ML-r²SCAN+rVV10 gives a neutral Sb vacancy in Na6Li2GeSb4 (R3m) (Sb-rich) an energy of formation with atoms fixed at their unrelaxed positions of 2.24 eV. ML-DFT (r2SCAN) predicts that Cu₃Cr₈SnS₁₆ (R3m) has a spin polarisation P(EF) of 87 %. ML-r²SCAN + SOC predicts that SbAsTe₂Se (R3m) has a linear spin-splitting coefficient of the conduction band of 0.9418 eV Å. ML-HSE06 + SOC gives the GaAs/ZnSTe (Te fraction 0.5) interface, coherently strained to (110)-oriented Ge an estimated Eg(ZnS₀.₅Te₀.₅) of 2.18 eV.